* cubic terbium rhodium oxide (Tb<sub>3</sub>Rh<sub>5</sub>O<sub>12</sub>) in #217: ML-DFT (r2SCAN) (remark: without LO-TO splitting) maximum zone-center phonon frequency (no LO-TO splitting) 661 1/cm
* amorphous HfSiO4 on monolayer WS2: ML-r²SCAN with hybrid band edges (remark: a learned potential made the glass; this method failed a lab check) CBM of HfSiO<sub>4</sub> relative to WS<sub>2</sub> 2.12 eV
* Fm-3m Cs2PtCl6(110) on P63mc AlN(10-10): ML-r²SCAN+rVV10 (remark: this method failed a lab check) work of separation 0.50 J m⁻²
* germanium/Zn<sub>0.1875</sub>Cd<sub>0.3125</sub>Mg<sub>0.5</sub>S interface on a (001) GaAs substrate: ML-HSE06 + spin-orbit coupling (remark: this method failed a lab check) CBM of Zn<sub>0.1875</sub>Cd<sub>0.3125</sub>Mg<sub>0.5</sub>S relative to Ge 0.04 eV
* rhombohedral Y-Zr-Mn compound Y<sub>2</sub>ZrMn<sub>3</sub> in #166: ML-DFT (r2SCAN) shear modulus μ 37.9 GPa
* Rh(001) on BaO(110) (rock salt structure): ML-r²SCAN+rVV10 (remark: this method failed a lab check) work of separation 1.63 J m⁻²
* aluminum(111)/calcium tungstate (001): ML-r²SCAN+rVV10 with HSE06 band edges n-type Schottky barrier 0.79 eV
* Si-Ta-Al-O-N glass (cation ratio Si:Ta:Al = 55:33:12, N/(N+O) = 0.38): ML-DFT (r2SCAN) (remark: a learned potential made the glass) estimated gap with tail states 2.47 eV
* ZrZn2 on Ge(001): ML-r²SCAN with HSE06 band edges (remark: this method failed a lab check) n-type Schottky barrier 0.42 eV
* iridium triantimonide (110) (Im-3) contacted by gold(111) (Fm-3m): ML-r²SCAN+rVV10 with HSE06 band edges (remark: this method failed a lab check) n-type Schottky barrier 0.79 eV
* copper aluminum ditelluride (110) (I-42d) contacted by silver(111) (Fm-3m): ML-r²SCAN+rVV10 with HSE06 band edges (remark: this method failed a lab check) n-type Schottky barrier 1.35 eV
* SiTiMgO<sub>x</sub> glass (Si:Ti:Mg = 85:9:6): ML-DFT (r2SCAN) (remark: a learned potential made the glass) estimated gap with tail states 3.36 eV
* Ba<sub>2</sub>NF(10-11) (R-3m) covered by silver chloride (100) (Fm-3m): ML-r²SCAN+rVV10 with HSE06 band edges VBM of AgCl relative to Ba<sub>2</sub>NF -1.51 eV
* cubic Hf8 N27 Nb6 Sc1 Zr12 in #225, Va<sub>N</sub><sup>×</sup> center, nitrogen-rich environment: ML-DFT (r2SCAN) E<sub>f</sub> 0.51 eV
* orthorhombic Be1 Cs2 S4 Si1 in #73: ML-r²SCAN and r²SCAN+rVV10 low-frequency dielectric constant 6.54
* Al<sub>0.0625</sub>Ga<sub>0.9375</sub>P<sub>0.625</sub>Sb<sub>0.375</sub>/In<sub>0.6875</sub>Al<sub>0.125</sub>Ga<sub>0.1875</sub>P interface on a (001) InP substrate: ML-HSE06 + spin-orbit coupling (remark: this method failed a lab check) VBM of Al<sub>0.0625</sub>Ga<sub>0.9375</sub>P<sub>0.625</sub>Sb<sub>0.375</sub> relative to In<sub>0.6875</sub>Al<sub>0.125</sub>Ga<sub>0.1875</sub>P 0.67 eV
* TaTeCl9 in P-1: ML-hybrid DFT (HSE06) estimated energy band gap 3.76 eV
* Ge-Mg-O-N glass (cation ratio Ge:Mg = 74:26, N/(N+O) = 0.21): ML-DFT (r2SCAN) (remark: a learned potential made the glass) energy of formation per atom -1.93 eV per atom
* orthorhombic S3 Se2 Si4 Sn6 in #45: ML-r²SCAN+D4 formation energy -0.27 eV per atom
* rhombohedral O6 Te1 Zn3 in #148, temp. 300 K: ML-DFT (r2SCAN) κ<sub>lat</sub> without phonon-isotope scattering 2.99 W/mK
* CaPbF6 in Fm-3m: ML-DFT (r2SCAN) hole mass 5.3 m_0
* trigonal Be2 Cl12 Cs1 K1 Sc2 in #147: ML-r²SCAN+rVV10 average electron effective mass 15.2 m_0
* orthorhombic strontium titanium niobium oxide (SrTi<sub>3</sub>Nb<sub>4</sub>O<sub>17</sub>) in #63: ML-DFT (r2SCAN) average electron effective mass 1.11 m_0
* germanium/GaAs<sub>0.75</sub>P<sub>0.125</sub>Sb<sub>0.125</sub> interface on a (001) Si<sub>0.78125</sub>Ge<sub>0.21875</sub> substrate: ML-HSE06 + spin-orbit coupling (remark: this method failed a lab check) VBM of Ge relative to GaAs<sub>0.75</sub>P<sub>0.125</sub>Sb<sub>0.125</sub> 0.41 eV